Estimated by a model fitted to DFT

## HfO2 in Pca21, complex of Nb replacing a Hf atom and the Hf vacancy
ML-HSE06 results
remark: shallow levels aren't counted
transition level above valence band (-1/-3): 1.77 eV